These calculated values have been blurred a little, so none is exact

Formula & Symmetry & System & Method & Remark & Result \\
\hline
wurtzite AlN & P63mc & B on Al's site next to Be on Al's site & approximate HSE & the host may rearrange around B_Al–Be_Al(+1) & (0/1+) level relative to the valence band maximum 0.44 eV \\
BN & No. 216 & H interstitial paired with C at the B position & approximate HSE & - & (2-/0) level relative to the valence band maximum 5.2 eV \\
bixbyite In2O3 & - & N at the O position paired with Al at the In position & approximate HSE & - & (1-/0) level relative to the valence band maximum 1.97 eV \\
monoclinic HfO2 & P21/c & Sn on Hf's site next to interstitial N & approximate HSE & - & (1+/2+) level relative to the valence band maximum 2.26 eV \\